ML-r²SCAN+rVV10 gives Fm-3m TaN(100) on Pnnm In4Se3(100) (remark: this method failed a lab check) a work per unit area to separate the interface into two free surfaces of 1.10 J m⁻². ML-r²SCAN+rVV10 gives a film of CdZnTe2(100) [zincblende (110)] on ZnTe(100) (remark: this method failed a lab check) a work per unit area to separate the interface into two free surfaces of 0.58 J m⁻². ML-r²SCAN+rVV10 predicts that a film of Sr3SnO(100) on ThN(100) (remark: this method failed a lab check) has a work per unit area to separate the interface into two free surfaces of 1.34 J m⁻². ML-r²SCAN+rVV10 gives a film of Nb2AlC(0001) on Bi(01-12) (remark: this method failed a lab check) a work per unit area to separate the interface into two free surfaces of 2.48 J m⁻². ML-r²SCAN+rVV10 predicts that a film of Nb6C5(11-1) on MgO(100) (remark: this method failed a lab check) has a work per unit area to separate the interface into two free surfaces of 1.17 J m⁻². ML-r²SCAN+rVV10 gives R3c Ag3AsS3(11-20) on Amm2 BaTiO3(100) (remark: this method failed a lab check) a work per unit area to separate the interface into two free surfaces of 0.74 J m⁻². ML-r²SCAN+rVV10 predicts that Im-3m Na(110) on Fm-3m SrF2(110) (remark: this method failed a lab check) has a work per unit area to separate the interface into two free surfaces of 0.44 J m⁻². ML-r²SCAN+rVV10 gives a film of Ca2Ta2O7(110) on tetragonal CuAlO2(101) (remark: this method failed a lab check) a work per unit area to separate the interface into two free surfaces of 1.56 J m⁻². ML-r²SCAN+rVV10 gives Cmme Pb2OClF(010) on P6/mmm SrPd5(10-10) (remark: this method failed a lab check) a work per unit area to separate the interface into two free surfaces of 1.12 J m⁻². ML-r²SCAN+rVV10 gives a film of NaLuS2(0001) on CdCN2(11-20) (remark: this method failed a lab check) a work per unit area to separate the interface into two free surfaces of 0.67 J m⁻². ML-r²SCAN+rVV10 gives a film of KTaO3(110) on AlGaAs2(100) [zincblende (110)] (remark: this method failed a lab check) a work per unit area to separate the interface into two free surfaces of 1.48 J m⁻². ML-r²SCAN+rVV10 predicts that a film of Ag(110) on LaCu2(0001) (remark: this method failed a lab check) has a work per unit area to separate the interface into two free surfaces of 2.34 J m⁻². ML-r²SCAN+rVV10 predicts that Immm V3B4(112) on Fm-3m Co2FeSi(110) (remark: this method failed a lab check) has a work per unit area to separate the interface into two free surfaces of 4.47 J m⁻². ML-r²SCAN+rVV10 gives I-42d CuGaSe2(110) on P63/mmc GaSe(0001), fit 2 (remark: this method failed a lab check) a work per unit area to separate the interface into two free surfaces of 0.22 J m⁻². ML-r²SCAN+rVV10 predicts that a film of BaSe(100) on Nb2Se(001) (remark: this method failed a lab check) has a work per unit area to separate the interface into two free surfaces of 0.70 J m⁻². ML-r²SCAN+rVV10 gives a film of Rb2TeCl6(110) on cubic GaN(110) (remark: this method failed a lab check) a work per unit area to separate the interface into two free surfaces of 0.49 J m⁻². ML-r²SCAN+rVV10 predicts that Pm-3m NbRh3(100) on P-3m1 Mg3Sb2(10-11) (remark: this method failed a lab check) has a work per unit area to separate the interface into two free surfaces of 2.49 J m⁻². ML-r²SCAN+rVV10 predicts that P-3m1 TiTe2(0001) on I4/m Ti5Se4(110), fit 2 (remark: this method failed a lab check) has a work per unit area to separate the interface into two free surfaces of 0.59 J m⁻². ML-r²SCAN+rVV10 gives a film of MgO(100) on Cr2AlC(10-10) (remark: this method failed a lab check) a work per unit area to separate the interface into two free surfaces of 0.75 J m⁻². ML-r²SCAN+rVV10 gives a film of hexagonal ZnS(10-10) [4H polytype] on Bi2Sn2O7(110) (remark: this method failed a lab check) a work per unit area to separate the interface into two free surfaces of 0.63 J m⁻². ML-r²SCAN+rVV10 gives a film of BaAgSb(0001) on MgF2(101), coincidence cell 2 (remark: this method failed a lab check) a work per unit area to separate the interface into two free surfaces of 0.35 J m⁻². ML-r²SCAN+rVV10 predicts that P42/mnm ZnF2(101) on P-31m Ta2N(0001) (remark: this method failed a lab check) has a work per unit area to separate the interface into two free surfaces of 2.81 J m⁻². ML-r²SCAN+rVV10 predicts that a film of SrS(100) on cubic ZnS(110) (remark: this method failed a lab check) has a work per unit area to separate the interface into two free surfaces of 0.40 J m⁻². ML-r²SCAN+rVV10 predicts that a film of InGaAs2(100) [zincblende (110)] on Si2N2O(110) (remark: this method failed a lab check) has a work per unit area to separate the interface into two free surfaces of 1.04 J m⁻².